compound & symmetry & system & functional & remark & result \\
\hline
magnesium silicon nitride (MgSiN2) & Pna2_1 & magnesium diffusion via vacancies, ion charge: 2, path: the easiest & ML-r2SCAN on a learned potential's paths & - & activation energy for migration 0.6 eV \\
MgCu2SiS4(001) surface & I-42m & - & ML-r2SCAN+rVV10 & - & ionisation energy 5.1 eV \\
Cr2ScK3Se6 & C2/m & - & ML-r2SCAN+rVV10 & - & direction-averaged coefficient of linear thermal expansion (CLTE) at 300 K 15 ×10⁻⁶ K⁻¹ \\
NaTeO4·2H2O & P-1 & - & ML-r2SCAN+rVV10 & - & bulk modulus B0 38 GPa \\
Cu2SnF6(011) surface & P-1 & from the bulk band edges & ML-r2SCAN+rVV10 & - & ionisation energy 6.0 eV \\
monolayer BiOCl in contact with Cu (111) & - & - & ML-r2SCAN+rVV10 & - & work of separation without relaxation 0.4 J m-2 \\
Au2K2GeS4 & C2/m & fluorine atom occupying a sulfur lattice site (F_S), in the growth that favours it most & ML-r2SCAN+rVV10 with HSE06 band edges & further charges may be stable & midgap formation energy 1.4 eV \\
Si6H15BrN3NaO3 & P31c & - & ML-r2SCAN+rVV10 & - & estimated VBM–CBM gap 5.2 eV \\
Mg8O3F14 & P21/c & - & ML-DFT-r2SCAN & - & optical dielectric constant 2.0 \\
Pm-3m SrTiO3(110) on Pmc21 ScAlN2(010) [wurtzite (10-10)], fit 2 & - & - & ML-r2SCAN+rVV10 with HSE06 band edges & - & valence band offset ΔEv (positive if lower in ScAlN2) -2.0 eV \\
Hf2ScCu2SiP3Rh8 & P-6 & - & ML-DFT-r2SCAN & - & bulk modulus B0 212 GPa \\
amorphous As20Si40Se40 & - & - & ML-r2SCAN with HSE06's shift & a learned potential made the glass; this method failed a lab check & estimated Tauc gap energy ET 1.9 eV \\
amorphous K71Zr16Si13 oxide & - & - & ML-r2SCAN+rVV10 & a learned potential made the glass & density (d) 3.3 g/cm³ \\
AuSn on top of AlGaN2 (0001) & - & - & ML-DFT-r2SCAN & - & interface energy E_int 1.3 J m-2 \\
MgPd on top of GaN (000-1) & - & - & ML-r2SCAN with HSE06 band edges & this method failed a lab check & Schottky barrier Φn 1.2 eV \\
SiN & P63/mmc & (0001) surface, from the bulk band edges & ML-DFT-HSE06 & - & ionisation energy 6.1 eV \\
melt-quenched amorphous Te-Ge-Se (24 at.% Ge and 15 at.% Se, balance Te) & - & - & ML-DFT-r2SCAN & a learned potential made the glass & ε(0) 22 \\
Ag2CoInZnV3O12(2-21) surface & P-1 & - & ML-DFT-r2SCAN & - & ionisation energy 6.0 eV \\
CuCo6FeCa3 & F-43m & - & ML-DFT-r2SCAN & - & room-temperature resistivity 28 μΩ cm \\
melt-quenched amorphous Se-Te-Al-As (22 at.% Te, 17 at.% Al and 16 at.% As, balance Se) & - & - & ML-r2SCAN+D3 & a learned potential made the glass & energy of formation per atom -0.3 eV/atom \\
interface between largely disordered CaIn and amorphous Al2O3 & - & - & ML-DFT-r2SCAN & a learned potential made the glass; this method failed a lab check & effective metal work function 3.3 eV \\
SnS2 (0001)/CaPtO3 (011) heterostructure & - & - & ML-r2SCAN+rVV10 with HSE06 band edges & - & valence band offset ΔEv (positive if lower in CaPtO3) -0.6 eV \\
NdBO3 & Pnma & (001) surface & ML-DFT-r2SCAN & - & surface formation energy 1.0 J m-2 \\
InBiS3 & Pnma & tin atom occupying an indium lattice site (Sn_In) & ML-r2SCAN+rVV10 with HSE06 band edges & further charges may be stable & (−/0) defect level above the top of the valence band 1.7 eV \\